According to ML-r2SCAN meta-GGA, IrPt3 (space group P63/mmc) has a G of 55 GPa.
According to ML-r2SCAN meta-GGA, a crystalline CrNi gate electrode on a-SiO2 (remark: a learned potential made the glass) has an unrelaxed work of separation of 1.50 J/m².
According to ML-r2SCAN meta-GGA, the (11-22) surface of ZnVAsO6 (space group P-31c) has a surface energy of 0.67 J/m².
At the ML-r²SCAN with HSE06 band edges level, a Si_Al center in Al2Ca3P4 (space group #15) (at the defect's most favorable μ limit) (remark: further charges may be stable) shows a formation energy ΔEf with the Fermi level at the center of the bandgap of 0.57 eV.